Cr$_2$Mn$_4$S$_9$ (C2/c) / ML-HSE06 / predicted energy gap: 0.00 eV